Cmcm KCuO2(010) on Pm-3m SrZrO3(100) | ML-r2SCAN+rVV10 with HSE06 band edges | valence band lineup (KCuO2 measured from SrZrO3): -1.0 eV
(111) Sr2CrRuO6 surface in #12 | ML-r2SCAN+rVV10 | VBM depth below vacuum: 4.7 eV
Ba2CuTi4Ga3 in P-4m2 | ML-r2SCAN | intraband plasma frequency: 1.7 eV
amorphous Y70La15Mg10Hf5 oxide | ML-r2SCAN+rVV10 (remark: a learned potential made the glass) | Young's modulus of elasticity: 107 GPa
Ba4Cd4Ge19 in #217 | ML-r2SCAN | electronic contribution to the dielectric constant: 23
Cu2HgSnSe4 in #121 | ML-r2SCAN | rigidity modulus: 22 GPa
SrZn2SnSe4 in #11 | ML-r2SCAN+rVV10 (remark: without LO-TO splitting) | top zone-centre optical mode: 227 cm^-1
La2Cu3In in #69 | ML-r2SCAN | intraband plasma frequency: 3.4 eV
amorphous Si57Mg32Ti11 oxide | ML-r2SCAN (remark: a learned potential made the glass) | per-atom formation energy: -2.9 eV per atom
glassy Al2O3–Ta2O5–SiO2 (42.9 mol% Al2O3, 35.7 mol% Ta2O5, 21.4 mol% SiO2) | ML-r2SCAN (remark: a learned potential made the glass) | per-atom formation energy: -3.0 eV per atom
In2CrAsP3H3 in #36 | ML-HSEsol | predicted band gap: 1.3 eV
Te3O2(O2) in P-1, (102) surface | ML-r2SCAN+U+rVV10 | surface formation energy: 0.3 J/m2
crystalline WZrC2 gate electrode on a-ZrO2, interfacial oxygen 7 nm⁻² | ML-r2SCAN (remark: a learned potential made the glass) | work of adhesion W_ad for rigid separation: 2.8 J/m2
LiGaS2 (lithium thiogallate) in #33, (010) surface | ML-r2SCAN | surface formation energy: 0.5 J/m2
TaSe3 bilayer | ML-r2SCAN+rVV10 (remark: this method failed a lab check) | work of separation: 0.38 J/m2
Sr2Cu3ZnSn4 in P-4m2 | ML-r2SCAN | ΔH_f: -0.4 eV per atom
Zr2BeAs in #1 | ML-r2SCAN | incompressibility: 130 GPa
Ni3B on O-terminated diamond(001) | ML-r2SCAN with HSE06 band edges (remark: this method failed a lab check) | n-type SBH: 3.0 eV
BaZnS2 in #122 | ML-r2SCAN (remark: without LO-TO splitting) | top zone-centre optical mode: 330 cm^-1
(010) Zr3Si surface in #63 | ML-r2SCAN | WF: 3.5 eV
Pb(111) on SnO2-ended BaSnO3(001) (cubic perovskite structure) | ML-r2SCAN+rVV10 (remark: this method failed a lab check) | work of separation: 0.9 J/m2
YTaPt6 in #123, Y/Pt site exchange, charge: 0 | ML-r2SCAN | formation energy of a close antisite pair: 3.8 eV
Sr2Fe2GeO7 in P21, (10-1) surface | ML-r2SCAN+U | surface formation energy: 1.0 J/m2
ThTc in #63 | ML-r2SCAN | α_V/3 at 300 K: 8 ppm/°C
ThGa8Cu4Pd5 in #140 | ML-r2SCAN | predicted band gap: 0.0 eV
(101) Hf2NbCu surface in #123 | ML-RPBE | COOH adsorption energy (RPBE): -2.3 eV
(01-18) Mg2TiN2 surface in #166 | ML-r2SCAN | WF: 3.0 eV
interface between BeCu and GaN(000-1) | ML-r2SCAN with HSE06 band edges (remark: this method failed a lab check) | n-type SBH: 1.2 eV
interface between CoSi and AlGaN2(0001) | ML-r2SCAN | interfacial energy σ: 2.0 J/m2
Sr3(BO3)(PO4) in P63mc | ML-r2SCAN | rigidity modulus: 38 GPa
glassy Hf5Se4S91 (at.%) | ML-r2SCAN with HSE06's shift (remark: a learned potential made the glass; this method failed a lab check) | predicted Tauc band gap: 2.3 eV
Tl7AlO12 in #15, oxygen vacancy migration, ion charge: -2, path: the easiest | ML-r2SCAN on a learned potential's paths | migration energy: 0.7 eV